Machine-learning estimates, not calculations

Formula; Theory; Remark; Work of separation [J m-2]
film of HfSi₂(021) on CuCrO₂(1-102); surrogate r2SCAN+rVV10; this method failed a lab check: work of separation; 1.32